Rough figures, taken from calculations and perturbed at random

formula & system & method & binding energy (positive if they attract) (Au_Si(0) + Bi_Si(+1) → Au_Si–Bi_Si(+1)) [eV] \\
\hline
diamond cubic silicon & pair made of Bi at a substitutional site and Au at a substitutional site & approximate HSE06 & 0.7 \\